Rough figures, taken from calculations and perturbed at random

A vacancy on the N site beside substitutional Hf on the Al sublattice in w-AlN was studied in approximate HSE06, where its charge transition level (+2/+1) below the conduction band minimum equals 2.33 eV.